Surrogate-model predictions

* wurtzite beryllium monoxide (P6₃mc), F in an interstitial position complexed with Br replacing O (Fᵢ–Br_O): surrogate HSE06 (remark: shallow levels aren't counted) ε(-2/-4) − Ev 9.56 eV
* theta-aluminium oxide, Hf replacing Al complexed with Br replacing O (Hf_Al–Br_O): surrogate HSE06 (remark: shallow levels aren't counted) ε(0/-2) − Ev 6.42 eV
* wurtzite aluminium nitride, Li in an interstitial position complexed with B replacing Al (Liᵢ–B_Al): ML-estimated HSE06 (remark: shallow levels aren't counted) ε(+2/+1) − Ev 0.05 eV
* zinc-blende GaAs (F-43m), Si on As's site next to Ti on Ga's site: ML-predicted HSE06 (remark: shallow levels aren't counted) ε(0/-1) − Ev 1.15 eV
* monoclinic hafnium dioxide (P2₁/c), K replacing Hf complexed with K replacing Hf (K_Hf–K_Hf): surrogate HSE06 (remark: shallow levels aren't counted) ε(+1/0) − Ev 0.81 eV
* molybdenite (molybdenum(IV) sulfide) (P6₃/mmc), Zn replacing Mo complexed with Re replacing Mo (Zn_Mo–Re_Mo): ML-predicted HSE06 (remark: shallow levels aren't counted) ε(-1/-2) − Ev 0.96 eV
* diamond cubic elemental silicon (Fd3̄m), C in an interstitial position complexed with a substitutional Mg atom (Cᵢ–Mg_Si): ML-predicted HSE06 (remark: shallow levels aren't counted) ε(+1/0) − Ev 0.31 eV
* HfZrO4 (Pc), Ga on Hf's site next to Ti on Zr's site, an ordered alloy: ML-HSE06 (remark: shallow levels aren't counted) ε(-3/-4) − Ev 5.56 eV
* monoclinic zirconium oxide (P2₁/c), N in an interstitial position complexed with Ca replacing Zr (Nᵢ–Ca_Zr): ML-estimated HSE06 (remark: shallow levels aren't counted) ε(0/-1) − Ev 2.45 eV
* rutile germanium oxide, Fe in an interstitial position complexed with C replacing O (Feᵢ–C_O): ML-HSE06 (remark: shallow levels aren't counted) ε(+2/+1) − Ev 1.84 eV
* 4H-SiC (P63mc), As on Si's site next to interstitial Cu: surrogate HSE06 (remark: shallow levels aren't counted) ε(+2/+1) − Ev 2.11 eV
* h-boron nitride (P6₃/mmc), Sn replacing B complexed with Hf replacing B (Sn_B–Hf_B): ML-estimated HSE06 (remark: shallow levels aren't counted) ε(-1/-2) − Ev 5.11 eV
* α-germanium, substitutional Cu atom complexed with a substitutional As atom (Cu_Ge–As_Ge): estimated HSE06 (remark: shallow levels aren't counted) ε(0/-2) − Ev 0.35 eV
* diamond (carbon), substitutional Te atom complexed with a substitutional Ge atom (Te_C–Ge_C): surrogate HSE06 (remark: shallow levels aren't counted) ε(+1/0) − Ev 3.18 eV
* wurtzite gallium mononitride, Y replacing Ga complexed with Si replacing N (Y_Ga–Si_N): ML-HSE06 (remark: shallow levels aren't counted) ε(+4/+3) − Ev 0.24 eV
* zinc-blende indium monophosphide (F4̄3m), F replacing P complexed with Al replacing In (F_P–Al_In): surrogate HSE06 (remark: shallow levels aren't counted) ε(+2/0) − Ev 0.94 eV
* alpha-quartz silicon(IV) oxide (P3₂21), Si self-interstitial complexed with Li replacing Si (Siᵢ–Li_Si): ML-HSE06 (remark: shallow levels aren't counted) ε(0/-1) − Ev 3.89 eV
* cubic scandium(III) oxide, Li in an interstitial position complexed with Ag replacing Sc (Liᵢ–Ag_Sc): ML-predicted HSE06 (remark: shallow levels aren't counted) ε(0/-1) − Ev 1.61 eV
* cuprite (dicopper oxide), N replacing O complexed with Li replacing Cu (N_O–Li_Cu): estimated HSE06 (remark: shallow levels aren't counted) ε(0/-1) − Ev 0.96 eV
* fluorite calcium difluoride, Lu replacing Ca complexed with Li replacing Ca (Lu_Ca–Li_Ca): estimated HSE06 (remark: shallow levels aren't counted) ε(0/-2) − Ev 9.24 eV
* zinc-blende SiGe (F-43m), In on Ge's site next to Zn on Si's site, an ordered alloy: ML-estimated HSE06 (remark: shallow levels aren't counted) ε(0/-1) − Ev 0.12 eV
* anatase titanium(IV) oxide (I4₁/amd), vanadium in an interstitial position complexed with La replacing Ti: ML-estimated HSE06 (remark: shallow levels aren't counted) ε(+2/+1) − Ev 2.68 eV
* beta-trisilicon tetranitride, Zn replacing Si complexed with Lu replacing Si (Zn_Si–Lu_Si): ML-HSE06 (remark: shallow levels aren't counted) ε(+1/0) − Ev 0.25 eV
* 2H-tungsten(IV) selenide, Se vacancy complexed with Sc replacing W (V_Se–Sc_W): ML-estimated HSE06 (remark: shallow levels aren't counted) ε(+1/0) − Ev 0.29 eV